Estimates from a network trained on simulations for possibly hypothetical materials (not first-principles results).

| Crystal | Symmetry | Case | Theory | Formation energy of a close antisite pair [eV] |
|---|---|---|---|---|
| SiC | P3m1 | C and Si on each other's sites, charge: 0 | ML-r2SCAN | 5.8 |
| Ni2VTe2 | P63/mmc | V–Te antisite pair, charge: 0 | ML-r2SCAN+rVV10 | 3.7 |
| Mn2ZrSi | F-43m | Zr and Mn on each other's sites, charge: 0 | ML-r2SCAN | 0.5 |
| YOCl (yttrium oxychloride) | P4/nmm | Cl–O antisite pair, charge: 0 | ML-r2SCAN | 4.6 |